Task: estimate the ML-r2SCAN+rVV10 result for P63/mmc Ho(10-10) on Cmce P(010) (remark: this method failed a lab check).
Answer: work of separation 2.4 J/m²

Q: What does ML-HSE06 + spin-orbit coupling give for AlAs0.5Sb0.5/In0.75Al0.25As on a (110) InP substrate (remark: this method failed a lab check)?
A: The hole barrier from the first layer into the second is 0.0 eV.

Task: estimate the ML-r2SCAN+rVV10 result for KSi2As3 in C2/c, No. 15 (temperature: 300).
Answer: mean lattice thermal conductivity with one isotope of each element at 300 K by the Boltzmann equation in r2SCAN 1.6 W/(m K)

Task: estimate the ML-DFT-r2SCAN result for ZnGa3Co4Ni8 in P-6m2.
Answer: plasma frequency 4.7 eV